# Approximate values from a learned model for real and hypothetical materials (not first-principles results)

When Si on P's site in BeSiP2 (I-42d) is calculated with ML-HSE06 (remark: further charges may be stable), the (+1/0) level's depth below the conduction band minimum is 1.65 eV.

When Pr2Zr2O7 pyrochlore is calculated with ML-r2SCAN, the valence-band separation Ev1 − Ev2 is 0.000 eV.

We ran ML-r2SCAN+rVV10 on C13H14Tc2O6S (P-1) and found that its density of states effective mass for electrons is 10.2 mₑ.

When K2Mn(SeO4)Cl3 (Pbcn) is calculated with ML-r2SCAN+U, the highest spin moment in any atom-centred sphere is 3.39 μ_B.

When Ag3Ge (P6_3/mmc) is calculated with ML-r2SCAN, the vibrational contribution to the free energy at 50 K is 16.8 meV atom⁻¹.

When NaFeSeS (C2/m) is calculated with ML-r2SCAN+rVV10 and HSE06, the below-gap reflectance is 0.167.

When Ti5Ru6Sn (Immm) is calculated with ML-r2SCAN, the lowest bare plasma energy over all polarisations is 1.81 eV.

When NaY3Zn3Ir5Ru (Amm2) is calculated with ML-r2SCAN, the ρ × λ (worst axis) is 38.2 ×10⁻¹⁶ Ω m².

When C14H15Br2NO (P-1) is calculated with ML-r2SCAN shifted to the HSE06 gap, the n∞ is 1.76.

We ran ML-r2SCAN+rVV10 on NbCuH38C30N6O4 (C2) and found that its E is 13.2 GPa.

When CoAg3B2 (C2/m) is calculated with ML-r2SCAN, the lateral contraction ratio ν is 0.341.

We ran ML-r2SCAN+rVV10 on Pd3PtSe8 (R-3m) and found that its reflectance (λ = 450 nm) is 50.8 %.

When Fm-3m HfN(100) on I4/mcm Zr2Si(001) is calculated with ML-r2SCAN+rVV10, the shortest distance across the interface is 2.35 Å.

When Dy3NiSc3Ge2 (P-62m) is calculated with ML-r2SCAN+rVV10, the atomic volume is 22.4 Å³/atom.

When TiInGaNiAg5 (P1) is calculated with ML-r2SCAN, the average interband ε₂ between 800 and 2500 nm is 46.4.

We ran ML-r2SCAN on the ordered Sn0.8Si0.2 (0001) surface (P-3) and found that its tensile surface stress τ averaged over in-plane directions is 0.38 N/m.